Values estimated by a neural network for known or invented materials.

[ML-r²SCAN+U] PbZn6ZrSm2O11 in #25, calculated at 300 K: lattice thermal conductivity without isotope scattering = 2.75 W m⁻¹ K⁻¹
[ML-r²SCAN+U] W3NiAl8O21 in #2, calculated at 300 K: lattice thermal conductivity without isotope scattering = 11.1 W m⁻¹ K⁻¹
[ML-DFT (r2SCAN)] TbP5O14 in #14, calculated at 300 K: lattice thermal conductivity without isotope scattering = 1.54 W m⁻¹ K⁻¹
[ML-r²SCAN+rVV10] BaMg2Bi2 in I4/mmm: isotopically pure average lattice thermal conductivity at room temperature (r2SCAN, BTE) = 1.92 W m⁻¹ K⁻¹
[ML-DFT (r2SCAN)] ordered Mg3Sc0.125Al1.875N4 in #1, temperature: 300: isotopically pure average lattice thermal conductivity at room temperature (r2SCAN, BTE) = 30.1 W m⁻¹ K⁻¹
[ML-r²SCAN+rVV10] ordered MnAl2Po3Se0.75S0.25 in #38, calculated at 300 K: lattice thermal conductivity without isotope scattering = 2.06 W m⁻¹ K⁻¹
[ML-DFT (r2SCAN)] MgHgBe2Te4 in I-42m: isotopically pure average lattice thermal conductivity at room temperature (r2SCAN, BTE) = 3.8 W m⁻¹ K⁻¹
[ML-r²SCAN+rVV10] ordered Cd0.25Zn0.75Te in #121, calculated at 300 K: lattice thermal conductivity without isotope scattering = 7.6 W m⁻¹ K⁻¹
[ML-DFT (r2SCAN)] Li2BaS4 in #11, calculated at 300 K: lattice thermal conductivity without isotope scattering = 1.83 W m⁻¹ K⁻¹
[ML-DFT (r2SCAN)] wurtz-kesterite SnZnLi2S4, calculated at 300 K: lattice thermal conductivity without isotope scattering = 7.6 W m⁻¹ K⁻¹
[ML-r²SCAN+rVV10] ordered SrTe0.2S0.8 in #12, calculated at 300 K: lattice thermal conductivity without isotope scattering = 5.1 W m⁻¹ K⁻¹
[ML-DFT (r2SCAN)] Li3AlH6 in P21/c, at 300 K: lattice thermal conductivity without isotope scattering = 4.4 W m⁻¹ K⁻¹
[ML-DFT (r2SCAN)] BiAgCs2O3 in #198, temperature: 300: isotopically pure average lattice thermal conductivity at room temperature (r2SCAN, BTE) = 0.55 W m⁻¹ K⁻¹
[ML-r²SCAN+rVV10] Be5H2Se4 in I-4, at 300 K: lattice thermal conductivity without isotope scattering = 36 W m⁻¹ K⁻¹
[ML-r²SCAN+rVV10] Ga2ZnO4 in #227: isotopically pure average lattice thermal conductivity at room temperature (r2SCAN, BTE) = 24.7 W m⁻¹ K⁻¹
[ML-r²SCAN+rVV10] TiHf11Se24 in P-31m, temperature: 300: isotopically pure average lattice thermal conductivity at room temperature (r2SCAN, BTE) = 3.4 W m⁻¹ K⁻¹
[ML-DFT (r2SCAN)] BeZnS2 in #92, calculated at 300 K: lattice thermal conductivity without isotope scattering = 15.3 W m⁻¹ K⁻¹
[ML-DFT (r2SCAN)] TlBSe3 in #14, calculated at 300 K: lattice thermal conductivity without isotope scattering = 0.38 W m⁻¹ K⁻¹
[ML-DFT (r2SCAN)] Na3AgS2 in R-3c, temperature: 300: isotopically pure average lattice thermal conductivity at room temperature (r2SCAN, BTE) = 2.03 W m⁻¹ K⁻¹
[ML-r²SCAN+rVV10] KZr2Tl3Zn4S10 in Cmcm, temperature: 300: isotopically pure average lattice thermal conductivity at room temperature (r2SCAN, BTE) = 0.61 W m⁻¹ K⁻¹
[ML-r²SCAN+U] VMgBaF6 in #163, calculated at 300 K: lattice thermal conductivity without isotope scattering = 2.39 W m⁻¹ K⁻¹
[ML-DFT (r2SCAN)] SrZr4P6O24 in #68: isotopically pure average lattice thermal conductivity at room temperature (r2SCAN, BTE) = 1.25 W m⁻¹ K⁻¹
[ML-r²SCAN+U] MnFeP2O7 in #2, calculated at 300 K: lattice thermal conductivity without isotope scattering = 2.64 W m⁻¹ K⁻¹
[ML-DFT (r2SCAN)] CaHBr in P4/nmm, at 300 K: lattice thermal conductivity without isotope scattering = 3.8 W m⁻¹ K⁻¹
[ML-DFT (r2SCAN)] GePo7O16 in #15, calculated at 300 K: lattice thermal conductivity without isotope scattering = 1.43 W m⁻¹ K⁻¹
[ML-DFT (r2SCAN)] MgHg2CdSe4 in I-42m: isotopically pure average lattice thermal conductivity at room temperature (r2SCAN, BTE) = 0.73 W m⁻¹ K⁻¹
[ML-DFT (r2SCAN)] Al2B6As2O15 in #59, calculated at 300 K: lattice thermal conductivity without isotope scattering = 7.2 W m⁻¹ K⁻¹
[ML-DFT (r2SCAN)] ordered Mg0.75Zn0.125Cd0.125Te0.5S0.5 in #63, temperature: 300: isotopically pure average lattice thermal conductivity at room temperature (r2SCAN, BTE) = 3.9 W m⁻¹ K⁻¹
[ML-DFT (r2SCAN)] Y2Ge4O11 in #15, calculated at 300 K: lattice thermal conductivity without isotope scattering = 2.99 W m⁻¹ K⁻¹
[ML-DFT (r2SCAN)] GaIn4Cu6LuO12 in #162, calculated at 300 K: lattice thermal conductivity without isotope scattering = 13.0 W m⁻¹ K⁻¹
[ML-r²SCAN+rVV10] InBiSe3 in #11: isotopically pure average lattice thermal conductivity at room temperature (r2SCAN, BTE) = 1.11 W m⁻¹ K⁻¹
[ML-DFT (r2SCAN)] AlIn2MnS6 in #15: isotopically pure average lattice thermal conductivity at room temperature (r2SCAN, BTE) = 2.33 W m⁻¹ K⁻¹